A fitted model's guesses for known or invented materials:

compound  symmetry  system  method  ionization energy [eV]
CdInGaTe₄  I-4, tetragonal  (001)-oriented surface  ML-r2SCAN  5.34